At the ML-r2SCAN with HSE06 band edges level, zirconium on the barium site (Zr_Ba) in Ba4ZrO6 (I4/mmm) (growth conditions giving the lowest defect formation energy) (remark: further charges may be stable) shows a formation energy (E_F = E_g/2) of -1.07 eV.

According to ML-r2SCAN+rVV10 with HSE06 band edges, Co on Se's site in K3NbSe4 (Pnma) (in the growth that favours it most) (remark: further charges may be stable) has a formation energy (E_F = E_g/2) of 2.45 eV.